At the ML-r²SCAN and r²SCAN+rVV10 level, tetragonal Pb2ZrSe2S2 (I4/mmm, #139) shows an ε(0) of 114.
According to ML-DFT-r2SCAN, monoclinic MgTi4O9 (C2/m, #12) has an ε(0) of 29.6.
According to ML-r²SCAN+U and HSE06, monoclinic potassium pentafluoromanganate(III) (C2/c, #15) has an ε(0) of 6.07.
At the ML-r²SCAN+U and HSE06 level, Mn2Sn2O5 (P-1) shows an ε(0) of 16.7.
At the ML-DFT-r2SCAN level, hexagonal NaAl2O2N (P63/mmc, #194) shows an ε(0) of 9.5.
According to ML-DFT-HSE06, tetragonal silver perrhenate (I41/a, #88) has an ε(0) of 8.2.
At the ML-r²SCAN and r²SCAN+rVV10 level, Cs2PtSe2 (Immm) shows an ε(0) of 8.8.
At the ML-r²SCAN and r²SCAN+rVV10 level, trigonal Cd5Se4Po (P3m1, #156) shows an ε(0) of 10.7.
According to ML-DFT-r2SCAN, orthorhombic CaTm2Te4 (Pnma, #62) has an ε(0) of 16.1.
According to ML-r²SCAN+rVV10 and PBEsol, monoclinic RuBrCl5 (C2/c, #15) has an ε(0) of 9.0.
According to ML-DFT-r2SCAN, monoclinic BeGeP2 (P21/c, #14) has an ε(0) of 11.4.
According to ML-r²SCAN and r²SCAN+rVV10, monoclinic Hg4(P2Se6)3 (C2/m, #12) has an ε(0) of 12.2.